ZnLuGaO4 (R3m), (11-20) surface / an ML model of the study of adsorption in HSE06 (starting from r2SCAN's structures) / adsorption energy E_ads of CO calculated with the HSE06 hybrid functional -0.64 eV